According to ML-GW (G0W0 from r²SCAN), SrBa3O4 (Pm-3m, cubic) has an estimated band gap of 4.03 eV. According to ML-r2SCAN, V/β-Ga2O3(010) has an interface energy of -1.18 J/m². At the ML-r2SCAN level, Y3Zn4Ga4 (Pm-3m, cubic) shows a phonon-limited resistivity at 300 K of 22.6 μΩ cm. At the ML-r²SCAN+U level, SrMnCl4 (I4_1/a, tetragonal) shows an electron effective mass of 4.8 electron masses.